Machine-learning estimates, not calculations

P6222 NbGe2(0001) on C2/m NbAs2(10-1); ML-r2SCAN+rVV10; separation work 1.91 J/m2